These calculated values have been blurred a little, so none is exact.

We consider a F–vacancy defect pair (F_O–V_Ti) in rutile TiO₂ (remark: sensitive to the host's soft mode; the host may rearrange around F_O–v_Ti(0); F_O–v_Ti can rearrange into a lower defect; the host may rearrange around v_Ti(0)), for which the approximate HSE06 binding energy (positive if they attract) (between neutral defects) is 1.7 eV.
Based on approximate HSE06, the binding energy (positive if they attract) (between neutral defects) for P on S's site next to a vacancy of Mo in 2H-MoS2 (P63/mmc) (remark: P_S–v_Mo(0) can rearrange into a lower defect; P_S–v_Mo can rearrange into a lower defect) is estimated at about 2.28 eV.
Within approximate HSE06, the binding energy (positive if they attract) (between neutral defects) for a vacancy–Li defect pair (V_Ga–Liᵢ) in cubic GaAs (remark: the atom fills the vacancy; v_Ga can rearrange into a lower defect) comes to about 2.1 eV.
What does approximate HSE06 give for the binding energy (positive if they attract) (between neutral defects) of a Li–N defect pair (Li_Mg–N_O) in rock-salt MgO? about 1.36 eV.
The approximate HSE06 value of the binding energy (positive if they attract) (between neutral defects) for a Mg–Li defect pair (Mg_Zn–Liᵢ) in wurtzite ZnO is 0.1 eV.
In the case of B on Si's site next to interstitial K in α-quartz SiO2 (P3221), the binding energy (positive if they attract) (between neutral defects) from approximate HSE06 is 6.84 eV.
Here the binding energy (positive if they attract) (between neutral defects) for an As–Ga defect pair (As_Si–Ga_Si) in diamond cubic Si (No. 227) is given by approximate HSE06 as about 2.01 eV.
Estimated binding energy (positive if they attract) (between neutral defects) for As on Ge's site next to B on Ge's site in diamond-cubic Ge (Fd-3m) (approximate HSE06): about 0.64 eV.
Method: approximate HSE06; property: binding energy (positive if they attract) (between neutral defects); structure: Sc on Hf's site next to interstitial Cu in monoclinic HfO2 (P21/c); value: 5.3 eV.
Density functional theory with approximate HSE06 puts the binding energy (positive if they attract) (between neutral defects) for C on O's site next to N on O's site in α-Al2O3 (R-3c) at about 2.33 eV.
The table lists the approximate HSE06 binding energy (positive if they attract) (between neutral defects) for an As–As defect pair (As_Ge–As_Ge) in diamond-cubic Ge (No. 227) as about 0.08 eV.
Note that the approximate HSE06 binding energy (positive if they attract) (between neutral defects) for Zn on Ga's site next to a vacancy of O in beta-Ga2O3 (C2/m) is 2.03 eV.
For a Si–Zn defect pair (Si_Al–Zn_Al) in α-Al₂O₃ (No. 167), the approximate HSE06 binding energy (positive if they attract) (between neutral defects) is about 6.96 eV.
At the approximate HSE06 level, the binding energy (positive if they attract) (between neutral defects) for a vacancy of As next to interstitial H in cubic BAs (F-43m) (remark: v_As–H_i(0) can rearrange into a lower defect; v_As–H_i can rearrange into a lower defect; v_As(0) can rearrange into a lower defect) is 4.09 eV.
